Estimates, from a fitted model

# ML-estimated ion-clamped dielectric constant
Sr10MoAs6H8 | 7.1
Al2.04Sc0.8O4 | 3.41
Cd0.82Fe0.18Te | 7.7
La2TlCr5S11 | 9.0
B0.5Co0.5Cl3 | 3.30
SbF5 | 2.03
CuMoS4 | 9.0
Sr1.83Mg0.3Nb1.7O6.39 | 4.37
Sm2MgSe4 | 5.8
TiC3O8 | 3.04
Tl1.92Ag0.08Te | 19.0
Ni7BiO12 | 8.8
FeRh2Se4 | 19.9
CsMn3Ag18AsSe14 | 8.5
Cs0.3Rb0.7NiF3 | 2.15
NdO2 (P42/mnm) | 4.19
Mg2Sn0.6Si0.4 | 15.0
Cs10CrSn2P8 | 6.0
K7Pt3Br13 | 2.93
Pt3N4 | 14.6
LaH2SeO5 | 3.18
GaTlTeSe2 | 8.3
RbTb2Tl3Te5 | 8.5
BaGa4Fe4Ge3O19 | 4.01
KDySiS4 | 4.64
Si3(AlO3)4 | 2.60
MgBSiSb3 | 11.4
KGaS2 | 4.07
Sr2Mg2Fe12O22 | 4.83
GaCl2.94Br0.06 | 2.74
Cd2Si | 17.5
CaSiP2 | 8.4